Estimates for ideal, clean interfaces

| Formula | Theory | Work of separation [J/m²] |
|---|---|---|
| I41md TaAs(001) on Fd-3m LaRh2(100) | surrogate r2SCAN+rVV10 | 4.03 |